Q: What does ML-r2SCAN+rVV10 give for Sr₄As₂O(001) with a GaF₃(011̄2) overlayer (remark: this method failed a lab check)?
A: The work of separation is 1.06 J/m².

Task: estimate the ML-r2SCAN+rVV10 result for CaB₂O₄(001) with a CaPtF₆(011̄2) overlayer (remark: this method failed a lab check).
Answer: work of separation 0.53 J/m²

Q: What does ML-r2SCAN+rVV10 give for Si₂CN₄(100) with a Mo₃Te₄(112̄0) overlayer (remark: this method failed a lab check)?
A: The work of separation is 0.47 J/m².

Q: What does ML-r2SCAN+rVV10 give for MgF₂(100) with a Sb(0001) overlayer, lattice match 2 (remark: this method failed a lab check)?
A: The work of separation is 0.19 J/m².

Task: estimate the ML-r2SCAN+rVV10 result for TiC(100) with a WO₃(001) overlayer (remark: this method failed a lab check).
Answer: work of separation 0.75 J/m²

Task: estimate the ML-r2SCAN+rVV10 result for Pm-3m Cu3Au(100) on I4/mcm Fe2B(001) (remark: this method failed a lab check).
Answer: work of separation 4.08 J/m²

Q: What does ML-r2SCAN+rVV10 give for VN(100) with a Zn(0001) overlayer (remark: this method failed a lab check)?
A: The work of separation is 1.03 J/m².

Q: What does ML-r2SCAN+rVV10 give for BaSe(100) with a HgCdTe₂(001) [zincblende (100)] overlayer (remark: this method failed a lab check)?
A: The work of separation is 0.41 J/m².

Q: What does ML-r2SCAN+rVV10 give for Mo₂C(111) with a Ru₄Si₃(001) overlayer (remark: this method failed a lab check)?
A: The work of separation is 4.55 J/m².

Q: What does ML-r2SCAN+rVV10 give for WC(101̄1) with a LaMg₃(110) overlayer, lattice match 3 (remark: this method failed a lab check)?
A: The work of separation is 2.88 J/m².

Q: What does ML-r2SCAN+rVV10 give for AgInS₂(110) with an AgBr(111) overlayer (remark: this method failed a lab check)?
A: The work of separation is 0.79 J/m².

Q: What does ML-r2SCAN+rVV10 give for P4/nmm ZrSiSe(001) on I4/mcm SrS2(112) (remark: this method failed a lab check)?
A: The work of separation is 0.47 J/m².

Task: estimate the ML-r2SCAN+rVV10 result for Pnma Ca3SiO(001) on P4mm PbTiO3(100) (remark: this method failed a lab check).
Answer: work of separation 1.77 J/m²

Task: estimate the ML-r2SCAN+rVV10 result for GaSb(110) with a Sn(100) overlayer (remark: this method failed a lab check).
Answer: work of separation 0.70 J/m²

Task: estimate the ML-r2SCAN+rVV10 result for I41/amd Sn(100) on P6/mmm BaAg5(11-21) (remark: this method failed a lab check).
Answer: work of separation 1.39 J/m²

Q: What does ML-r2SCAN+rVV10 give for F-43m BAs(110) on Pnma SrRuO3(101) (remark: this method failed a lab check)?
A: The work of separation is 2.07 J/m².